Values estimated by a neural network for materials that may not exist (not simulated directly)

[ML-r2SCAN+rVV10] monoclinic Zn2AuTaO6 [P2_1/c]: predicted direct band gap = 1.85 eV
[ML-HSE06 hybrid DFT] tetragonal Ba8AuAs5 [I-4]: predicted direct band gap = 1.56 eV
[ML-HSE06 hybrid DFT] hexagonal SiCr2O7 [P6_3/m]: predicted direct band gap = 2.60 eV
[ML-r2SCAN+rVV10] triclinic S24H28Sc2 [P-1]: predicted direct band gap = 2.11 eV
[ML-r2SCAN+rVV10] triclinic Tl2TeBr8 [P-1]: predicted direct band gap = 1.93 eV
[ML-HSE06 hybrid DFT] monoclinic BaHF3 [P2_1/m]: predicted direct band gap = 9.29 eV
[ML-HSE06 hybrid DFT] Ca2Ag2BiBr2F [Amm2]: predicted direct band gap = 0.85 eV
[ML-r2SCAN meta-GGA] cubic Na6WO4(O2)2 [Fd-3m]: predicted direct band gap = 2.45 eV
[ML-HSE06 hybrid DFT] LiUBr5 [C2/c]: predicted direct band gap = 3.02 eV
[ML-HSE06 hybrid DFT] tetragonal Ba3Sn2O5Se2 [I4/mmm]: predicted direct band gap = 1.09 eV
[ML-HSE06 hybrid DFT] triclinic AgGeInTe3 [P1]: predicted direct band gap = 1.15 eV
[ML-HSE06 hybrid DFT] tetragonal Bi2SiO4(SO4) [I-4]: predicted direct band gap = 4.72 eV